Machine-learning estimates, not calculations

At the ML-predicted r2SCAN level, Sb atom at an interstitial site carrying total charge +1 in bulk 2H-WS2 shows a migration enthalpy of 1.01 eV.

According to ML-predicted HSE06, Pt atom at an interstitial site, q = 0 in BAs in F-43m (zinc-blende) has a migration energy of 1.22 eV.

At the ML-estimated r2SCAN level, vacancy-mediated Sn diffusion in SiC in P63mc (4H, on Si's site, paired with a vacancy of Si, charge -1) shows a long-range migration barrier of 3.75 eV.

According to surrogate r2SCAN, W migration by the interstitial mechanism in AlAs in F-43m (zinc-blende, charge +4) has a kinetic barrier to long-range diffusion of 1.77 eV.

At the ML-HSE06 level, As on interstitial sites [+3] in Si2N2O in Cmc21 (orthorhombic) shows a long-range migration barrier of 1.05 eV.

According to ML-r2SCAN, the 0 state of Sn atom at an interstitial site in CaF2 (fluorite-type) has a migration enthalpy of 0.86 eV.

At the ML-estimated r2SCAN level, mobile interstitial Fe [+3] in ZrO2 in P42/nmc (tetragonal) shows a migration barrier of 1.93 eV.

According to surrogate r2SCAN, N substituting F and migrating via a F vacancy carrying total charge +1 in orthorhombic YF3 has a migration enthalpy of 0.79 eV.

According to surrogate r2SCAN, vacancy-mediated W diffusion in ZnSe in F-43m (zinc-blende, on Zn's site, paired with a vacancy of Zn, charge -1) has a migration barrier of 1.9 eV.

According to surrogate HSE06, the -1 state of I atom at an interstitial site in α-Al2O3 has a kinetic barrier to long-range diffusion of 1.65 eV.

At the ML-estimated r2SCAN level, substitutional Mo on the Ga sublattice diffusing with a Ga vacancy in the +2 charge state in GaSb (zinc-blende) shows a hopping barrier for long-range diffusion of 1.73 eV.

At the ML-predicted HSE06 level, molybdenum migration by the interstitial mechanism in Cu2O in Pn-3m (cuprite, charge +1) shows a long-range migration barrier of 0.73 eV.

According to ML-r2SCAN, interstitially diffusing Pd in charge state +3 in wurtzite GaN has a long-range migration barrier of 1.27 eV.

According to ML-predicted r2SCAN, Ge migration by the interstitial mechanism in GaP in F-43m (zinc-blende, charge +1) has a migration enthalpy of 0.93 eV.

At the ML-estimated HSE06 level, Ge interstitial, q = 0 in ZrSiO4 in I41/amd (zircon-type) shows a long-range migration barrier of 0.41 eV.

At the surrogate HSE06 level, the +3 state of Sc atom at an interstitial site in wurtzite BeO shows a diffusion barrier of 1.92 eV.

According to estimated HSE06, interstitial Zr in charge state +1 in Si (diamond-cubic) has a migration barrier of 2.42 eV.

At the ML-estimated r2SCAN level, Ti_C bound to a nearest-neighbour C vacancy, q = 0 in diamond shows a migration barrier of 8.49 eV.

At the ML-estimated r2SCAN level, Se on O moving with a neighbouring V_O carrying total charge 0 in wurtzite ZnO shows a long-range migration barrier of 2.67 eV.

At the ML-estimated r2SCAN level, vacancy-assisted P on N sites (with V_N) in ZrN in Fm-3m (rock-salt) shows an activation energy for migration of 4.09 eV.

According to ML-r2SCAN, Mn migration by the interstitial mechanism in TiO2 in I41/amd (anatase, charge +2) has a hopping barrier for long-range diffusion of 0.82 eV.

According to estimated r2SCAN, the interstitial He atom in Pt in Fm-3m (fcc) has a migration energy of 0.48 eV.

At the surrogate HSE06 level, migration of interstitial manganese in Y2O3 in Ia-3 (bixbyite, charge +1) shows a kinetic barrier to long-range diffusion of 0.85 eV.

At the surrogate r2SCAN level, the interstitial Pd atom, q = +1 in MgO in Fm-3m (rock-salt) shows a kinetic barrier to long-range diffusion of 0.48 eV.